the junction between In0.0625Al0.75Ga0.1875As and GaAsP (P content 68.75%) on In0.125Ga0.875P(110) was studied in ML-HSE06 + spin-orbit coupling (remark: this method failed a lab check), where its valence band offset (In0.0625Al0.75Ga0.1875As relative to GaAs0.3125P0.6875) equals 0.12 eV.